Estimated by a model fitted to DFT

monoclinic HfO2 (P21/c), Al on Hf's site next to interstitial Cu; ML-HSE06; binding energy (positive if they attract) (Fermi level at the host's own trapped hole's level) 0.65 eV